Machine-learning estimates, not calculations

Pnma Pt3Ge2(100) with a Fm-3m Pd(110) overlayer | estimated r2SCAN+rVV10 | work per unit area to separate the interface into two free surfaces: 3.65 J/m²
Pbam PbZrO3(100) with a Fm-3m ThP(100) overlayer | estimated r2SCAN+rVV10 (remark: this method failed a lab check: work of separation) | work per unit area to separate the interface into two free surfaces: 1.16 J/m²
I-42d ZnCN2(100) with a Cmce Bi2TeO6(110) overlayer | estimated r2SCAN+rVV10 | work per unit area to separate the interface into two free surfaces: 1.14 J/m²
P63mc GaN(0001)A with a R-3m PtCoO2(01-12) overlayer | estimated r2SCAN+rVV10 (remark: this method failed a lab check: work of separation) | work per unit area to separate the interface into two free surfaces: 2.05 J/m²
Pnnm Pd2B(101) on P63/mmc Nb2GaC(0001) | estimated r2SCAN+rVV10 | work per unit area to separate the interface into two free surfaces: 4.61 J/m²
Fm-3m Mg2Si(110) with a Cmcm NbB(001) overlayer | estimated r2SCAN+rVV10 (remark: this method failed a lab check: work of separation) | work per unit area to separate the interface into two free surfaces: 2.82 J/m²
P-3m1 Ag2BaS2(0001) with a R-3c Ni3C(01-12) overlayer | estimated r2SCAN+rVV10 (remark: this method failed a lab check: work of separation) | work per unit area to separate the interface into two free surfaces: 2.13 J/m²
Pnma MoO3(100) with a P4/mmm MnIr(110) overlayer | estimated r2SCAN+rVV10 (remark: this method failed a lab check: work of separation) | work per unit area to separate the interface into two free surfaces: 2.08 J/m²
Fd-3m TiW(111) [bcc (111)] with a Pm-3n Nb3Te(111) overlayer | estimated r2SCAN+rVV10 | work per unit area to separate the interface into two free surfaces: 4.94 J/m²
P63/mmc InGaO3(0001) with a R32 Ni3S2(10-11) overlayer | estimated r2SCAN+rVV10 (remark: this method failed a lab check: work of separation) | work per unit area to separate the interface into two free surfaces: 0.65 J/m²
P-3m1 CaMg2N2(0001) with a P63/mmc Ta2GaC(0001) overlayer | estimated r2SCAN+rVV10 (remark: this method failed a lab check: work of separation) | work per unit area to separate the interface into two free surfaces: 1.37 J/m²
Cmcm CaAg(001) with a P42/mnm IrO2(100) overlayer | estimated r2SCAN+rVV10 | work per unit area to separate the interface into two free surfaces: 3.12 J/m²
Fm-3m Ir(110) on R-3m CaCN2(11-20) | estimated r2SCAN+rVV10 (remark: this method failed a lab check: work of separation) | work per unit area to separate the interface into two free surfaces: 1.36 J/m²
P-31c Ti6O(10-10) with a P63/mmc Ti2AlC(0001) overlayer | estimated r2SCAN+rVV10 | work per unit area to separate the interface into two free surfaces: 3.72 J/m²
Pnma Cr3C2(001) with a Pm-3m LaSn3(100) overlayer | estimated r2SCAN+rVV10 | work per unit area to separate the interface into two free surfaces: 2.76 J/m²
Fm-3m PbTe(100) with a Pm-3n Cr3Si(111) overlayer | estimated r2SCAN+rVV10 (remark: this method failed a lab check: work of separation) | work per unit area to separate the interface into two free surfaces: 2.29 J/m²